Estimates, from a fitted model

For each compound: ML-estimated band gap [electronvolts]; ML-estimated thermal conductivity [W/(cm K)]; ML-estimated bulk modulus K [gigapascals]; ML-estimated formation enthalpy [eV per atom]
Ga2CdCu2Se5: 1.52, 0.0244, 61, -0.59
Tl2CdGeTe3.75Se0.25: 0.78, 0.00387, 22.2, -0.32
Sr3Sb4Te9: 0.54, 0.0079, 34.8, -0.76
Ba2Nb0.2O6Sb0.8Sc: 3.86, 0.0469, 157, -3.13
Nd0.9TlV0.1Se2: 1.15, 0.0071, 39.1, -1.39
Nb2Cs3AsS11: 2.01, 0.0077, 16.8, -0.95
Pb2Ag4RbI9: 2.24, 0.00183, 13.0, -0.57
LiSiSe2: 2.53, 0.0293, 30.9, -0.95